# Approximate values from a learned model for real and hypothetical materials (not simulated directly)

We ran ML-r2SCAN on Nb₀.₈₈B₀.₀₈P₀.₀₄ metallic glass (remark: a learned potential made the glass; the modulus is about 15% above a fully relaxed glass's) and found that its elastic modulus is 123 GPa. When amorphous Mo85Ba15 oxide is calculated with ML-r2SCAN+rVV10 (remark: a learned potential made the glass), the elastic modulus is 38.3 GPa. We ran ML-r2SCAN+rVV10 on a-SiBNH (atomic ratio Si:B:N:H = 37:30:10:23, 2.616 g/cc) (remark: a learned potential made the glass) and found that its elastic modulus is 185 GPa. When amorphous P23Te77 is calculated with ML-r2SCAN+rVV10 (remark: a learned potential made the glass), the elastic modulus is 19.8 GPa.